AlAsP (P content 81.25%)/GaAsP (P content 43.75%) heterojunction grown on Al<sub>0.625</sub>Ga<sub>0.375</sub>P(110)
functional: ML-HSE06 + SOC
remark: this method failed a lab check
CBO (GaAs<sub>0.5625</sub>P<sub>0.4375</sub> relative to AlAs<sub>0.1875</sub>P<sub>0.8125</sub>): 0.5 eV

Al<sub>0.6875</sub>Ga<sub>0.3125</sub>P<sub>0.25</sub>Sb<sub>0.75</sub>/Al<sub>0.125</sub>Ga<sub>0.875</sub>As<sub>0.5</sub>P<sub>0.5</sub> heterojunction grown on In<sub>0.375</sub>Ga<sub>0.625</sub>As(001)
functional: ML-HSE06 + SOC
remark: this method failed a lab check
CBO (Al<sub>0.125</sub>Ga<sub>0.875</sub>As<sub>0.5</sub>P<sub>0.5</sub> relative to Al<sub>0.6875</sub>Ga<sub>0.3125</sub>P<sub>0.25</sub>Sb<sub>0.75</sub>): -0.2 eV

InAlSb (In content 18.75%)/InAlAs (In content 68.75%) heterojunction grown on In<sub>0.25</sub>Ga<sub>0.75</sub>As(001)
functional: ML-HSE06 + SOC
remark: this method failed a lab check
CBO (In<sub>0.6875</sub>Al<sub>0.3125</sub>As relative to In<sub>0.1875</sub>Al<sub>0.8125</sub>Sb): -0.3 eV

InAs0.1875P0.8125/In0.5625Al0.4375As on InP(110)
functional: ML-HSE06 + SOC
remark: this method failed a lab check
CBO (In<sub>0.5625</sub>Al<sub>0.4375</sub>As relative to InAs<sub>0.1875</sub>P<sub>0.8125</sub>): 0.2 eV

In0.25Ga0.75As/Hg0.5625Mg0.4375S on GaAs(001)
functional: ML-HSE06 + SOC
remark: this method failed a lab check
CBO (Hg<sub>0.5625</sub>Mg<sub>0.4375</sub>S relative to In<sub>0.25</sub>Ga<sub>0.75</sub>As): -0.5 eV

GaAsSb (Sb content 43.75%)/AlGaAs (Al content 68.75%) heterojunction grown on InP(001)
functional: ML-HSE06 + SOC
remark: this method failed a lab check
CBO (Al<sub>0.6875</sub>Ga<sub>0.3125</sub>As relative to GaAs<sub>0.5625</sub>Sb<sub>0.4375</sub>): 0.3 eV

In<sub>0.125</sub>Al<sub>0.6875</sub>Ga<sub>0.1875</sub>P/InAlAs (In content 87.5%) heterojunction grown on In<sub>0.125</sub>Ga<sub>0.875</sub>As(001)
functional: ML-HSE06 + SOC
remark: this method failed a lab check
CBO (In<sub>0.875</sub>Al<sub>0.125</sub>As relative to In<sub>0.125</sub>Al<sub>0.6875</sub>Ga<sub>0.1875</sub>P): -0.3 eV

In<sub>0.625</sub>Ga<sub>0.375</sub>As<sub>0.8125</sub>P<sub>0.1875</sub>/InGaP (In content 37.5%) heterojunction grown on GaAs(001)
functional: ML-HSE06 + SOC
remark: this method failed a lab check
CBO (In<sub>0.375</sub>Ga<sub>0.625</sub>P relative to In<sub>0.625</sub>Ga<sub>0.375</sub>As<sub>0.8125</sub>P<sub>0.1875</sub>): 0.6 eV

Ge/In0.1875Al0.5625Ga0.25As on AlAs(001)
functional: ML-HSE06 + SOC
remark: this method failed a lab check
CBO (In<sub>0.1875</sub>Al<sub>0.5625</sub>Ga<sub>0.25</sub>As relative to Ge): 0.3 eV

In<sub>0.4375</sub>Ga<sub>0.5625</sub>As<sub>0.375</sub>Sb<sub>0.625</sub>/In<sub>0.1875</sub>Al<sub>0.5</sub>Ga<sub>0.3125</sub>P<sub>0.1875</sub>Sb<sub>0.8125</sub> heterojunction grown on GaSb(001)
functional: ML-HSE06 + SOC
remark: this method failed a lab check
CBO (In<sub>0.1875</sub>Al<sub>0.5</sub>Ga<sub>0.3125</sub>P<sub>0.1875</sub>Sb<sub>0.8125</sub> relative to In<sub>0.4375</sub>Ga<sub>0.5625</sub>As<sub>0.375</sub>Sb<sub>0.625</sub>): 0.8 eV

In<sub>0.5625</sub>Al<sub>0.4375</sub>As<sub>0.125</sub>P<sub>0.875</sub>/GaAsSb (Sb content 25%) heterojunction grown on GaAs<sub>0.8125</sub>P<sub>0.1875</sub>(001)
functional: ML-HSE06 + SOC
remark: this method failed a lab check
CBO (GaAs<sub>0.75</sub>Sb<sub>0.25</sub> relative to In<sub>0.5625</sub>Al<sub>0.4375</sub>As<sub>0.125</sub>P<sub>0.875</sub>): -0.1 eV

SiGe (Ge content 90.625%)/Zn<sub>0.8125</sub>Cd<sub>0.125</sub>Mg<sub>0.0625</sub>Se heterojunction grown on Zn<sub>0.75</sub>Cd<sub>0.25</sub>Se(001)
functional: ML-HSE06 + SOC
remark: this method failed a lab check
CBO (Zn<sub>0.8125</sub>Cd<sub>0.125</sub>Mg<sub>0.0625</sub>Se relative to Si<sub>0.09375</sub>Ge<sub>0.90625</sub>): 0.1 eV

CdMgS (Cd content 31.25%)/Al<sub>0.6875</sub>Ga<sub>0.3125</sub>P<sub>0.875</sub>Sb<sub>0.125</sub> heterojunction grown on In<sub>0.125</sub>Ga<sub>0.875</sub>As(001)
functional: ML-HSE06 + SOC
remark: this method failed a lab check
CBO (Al<sub>0.6875</sub>Ga<sub>0.3125</sub>P<sub>0.875</sub>Sb<sub>0.125</sub> relative to Cd<sub>0.3125</sub>Mg<sub>0.6875</sub>S): -0.1 eV

SiGe (Ge content 96.875%)/ZnSTe (Te content 37.5%) heterojunction grown on Ge(110)
functional: ML-HSE06 + SOC
remark: this method failed a lab check
CBO (ZnS<sub>0.625</sub>Te<sub>0.375</sub> relative to Si<sub>0.03125</sub>Ge<sub>0.96875</sub>): 0.2 eV

ZnCdSe (Zn content 18.75%)/GaAsSb (Sb content 50%) heterojunction grown on InAs(110)
functional: ML-HSE06 + SOC
remark: this method failed a lab check
CBO (GaAs<sub>0.5</sub>Sb<sub>0.5</sub> relative to Zn<sub>0.1875</sub>Cd<sub>0.8125</sub>Se): 0.1 eV

Al<sub>0.25</sub>Ga<sub>0.75</sub>As<sub>0.0625</sub>Sb<sub>0.9375</sub>/InAsSb (Sb content 50%) heterojunction grown on In<sub>0.75</sub>Al<sub>0.25</sub>As(001)
functional: ML-HSE06 + SOC
remark: this method failed a lab check
CBO (InAs<sub>0.5</sub>Sb<sub>0.5</sub> relative to Al<sub>0.25</sub>Ga<sub>0.75</sub>As<sub>0.0625</sub>Sb<sub>0.9375</sub>): -0.8 eV

InAlAs (In content 12.5%)/In<sub>0.4375</sub>Al<sub>0.5625</sub>As<sub>0.1875</sub>Sb<sub>0.8125</sub> heterojunction grown on InAs(001)
functional: ML-HSE06 + SOC
remark: this method failed a lab check
CBO (In<sub>0.4375</sub>Al<sub>0.5625</sub>As<sub>0.1875</sub>Sb<sub>0.8125</sub> relative to In<sub>0.125</sub>Al<sub>0.875</sub>As): 0.4 eV

InAsP (P content 56.25%)/In<sub>0.875</sub>Ga<sub>0.125</sub>As<sub>0.75</sub>P<sub>0.25</sub> heterojunction grown on Si<sub>0.75</sub>Ge<sub>0.25</sub>(001)
functional: ML-HSE06 + SOC
remark: this method failed a lab check
CBO (In<sub>0.875</sub>Ga<sub>0.125</sub>As<sub>0.75</sub>P<sub>0.25</sub> relative to InAs<sub>0.4375</sub>P<sub>0.5625</sub>): -0.1 eV

Zn0.625Cd0.375Te/InAs on GaSb(110)
functional: ML-HSE06 + SOC
remark: this method failed a lab check
CBO (InAs relative to Zn<sub>0.625</sub>Cd<sub>0.375</sub>Te): -1.4 eV

In<sub>0.3125</sub>Al<sub>0.5</sub>Ga<sub>0.1875</sub>As/InAsP (P content 50%) heterojunction grown on GaSb(001)
functional: ML-HSE06 + SOC
remark: this method failed a lab check
CBO (InAs<sub>0.5</sub>P<sub>0.5</sub> relative to In<sub>0.3125</sub>Al<sub>0.5</sub>Ga<sub>0.1875</sub>As): -0.4 eV

ZnCdSe (Zn content 18.75%)/InAlAs (In content 75%) heterojunction grown on InP(001)
functional: ML-HSE06 + SOC
remark: this method failed a lab check
CBO (In<sub>0.75</sub>Al<sub>0.25</sub>As relative to Zn<sub>0.1875</sub>Cd<sub>0.8125</sub>Se): 0.1 eV

Ge/SiGe (Ge content 96.875%) heterojunction grown on Zn<sub>0.25</sub>Mg<sub>0.75</sub>S(001)
functional: ML-HSE06 + SOC
remark: this method failed a lab check
CBO (Si<sub>0.03125</sub>Ge<sub>0.96875</sub> relative to Ge): 0.0 eV

GaAs/InAlAs (In content 68.75%) heterojunction grown on InP(001)
functional: ML-HSE06 + SOC
remark: this method failed a lab check
CBO (In<sub>0.6875</sub>Al<sub>0.3125</sub>As relative to GaAs): 0.0 eV

Si/Cd<sub>0.6875</sub>Mg<sub>0.3125</sub>S<sub>0.875</sub>Se<sub>0.125</sub> heterojunction grown on InP(001)
functional: ML-HSE06 + SOC
remark: this method failed a lab check
CBO (Cd<sub>0.6875</sub>Mg<sub>0.3125</sub>S<sub>0.875</sub>Se<sub>0.125</sub> relative to Si): 0.3 eV